According to ML-r²SCAN+rVV10, the B-terminated aluminium diboride-structured magnesium diboride (0001)/hafnium(0001) interface (remark: this method failed a lab check) has a wetting angle of 0 deg.
According to ML-r²SCAN+rVV10, the lithium niobate-structured lithium tantalate (11−20)/lead(111) interface (remark: this method failed a lab check) has a wetting angle of 97 deg.
At the ML-r²SCAN+rVV10 level, the spinel-structured magnesium gallate (001)/tungsten(110) interface (remark: this method failed a lab check) shows a wetting angle of 131 deg.
At the ML-r²SCAN+rVV10 level, the zircon-structured zirconium silicate (100)/vanadium(110) interface (remark: this method failed a lab check) shows a wetting angle of 111 deg.